Learned estimates of DFT results (not calculations):

Crystal	Space group	Theory	E_coh with spin-orbit coupling [eV atom⁻¹]
hexagonal ZnHf4PC2	P-6m2, No. 187	ML-r2SCAN	6.49
Ba2Mg6Ge	P-3m1	ML-r2SCAN	2.15
Nb2PtCu	P4/mmm	ML-r2SCAN	5.77
trigonal Bi2Ag2ScBa	P-3m1, No. 164	ML-r2SCAN+rVV10	3.37